# A fitted model's guesses for known or invented materials

When NdSm2Mn2Ga2SiIr (Amm2, No. 38) is calculated with ML-DFT-r2SCAN, the lowest plasma frequency is 1.32 eV.
When HfV14W (Cmmm, No. 65) is calculated with ML-DFT-r2SCAN, the lowest plasma frequency is 3.62 eV.